According to ML-r²SCAN, Ba2Ag3Rh4Ge in P-4m2 has a fraction of incident sunlight absorbed by an opaque specimen of 43.9 %.
At the ML-r2SCAN+rVV10 level, a (1 1 2) slab of Ca4Te3Se in P-4m2 (from the bulk band edges) shows a CBM depth below vacuum of 2.53 eV.
According to ML-r2SCAN+rVV10, Ga2TeF4 in Pnma has a theoretical density of 4.85 g/cm^3.
At the ML-r2SCAN+rVV10 level, CsBi in P2_1/c shows a Debye velocity of 1.090 km/s.
At the ML-r²SCAN level, Eu2NbWO6 in P2_1/c shows a Curie–Weiss temperature of 7 K.
At the ML-r²SCAN level, Mg13GaSn3Rh5 in Cmcm shows a Debye velocity of 2.94 km/s.
According to ML-r²SCAN, Y2MgGa in Fm-3m has a lowest bulk plasmon energy of 12.6 eV.
At the ML-r²SCAN level, La8Zn8Ir3Au in P6/mmm shows a reflectivity at the dip of 48.5 %.